Estimated by a model fitted to DFT

ML-r²SCAN+rVV10 gives cubic CoGa(111) with a cubic ScAl3(110) overlayer an interface separation energy of 3.9 J/m^2.
ML-r²SCAN+rVV10 predicts that orthorhombic IrGe(101) with a tetragonal Nb5Se4(110) overlayer has an interface separation energy of 1.7 J/m^2.